Crystal & Space group & Functional & Formation enthalpy [eV atom⁻¹] \\
\hline
MoIrPt & Imm2 & ML-r2SCAN & -0.34 \\